Properties predicted by machine learning for possibly hypothetical materials:

Task: estimate the ML-DFT-r2SCAN result for Pd6GaSe2 (space group P2/m).
Answer: ρ(300 K) 71 μΩ·cm

Task: estimate the ML-DFT-r2SCAN result for RaSrN4 (space group R3m).
Answer: ρ(300 K) 61 μΩ·cm

Q: What does ML-DFT-r2SCAN give for LaRu2As2 (space group I4/mmm)?
A: The ρ(300 K) is 58 μΩ·cm.

Task: estimate the ML-DFT-r2SCAN result for Ba2AgIn2 (space group C2/m).
Answer: ρ(300 K) 105 μΩ·cm

Q: What does ML-DFT-r2SCAN give for Li2Zr4TiWN7 (space group R3m)?
A: The ρ(300 K) is 69 μΩ·cm.

Q: What does ML-PBEsol with spin–orbit coupling give for RbAs2 (space group P6/mmm)?
A: The ρ(300 K) is 40.3 μΩ·cm.

Q: What does ML-DFT-r2SCAN give for LuCrCoSi2 (space group P-1)?
A: The ρ(300 K) is 80 μΩ·cm.

Q: What does ML-DFT-r2SCAN give for Mn4FeGe (space group P-6m2)?
A: The ρ(300 K) is 64 μΩ·cm.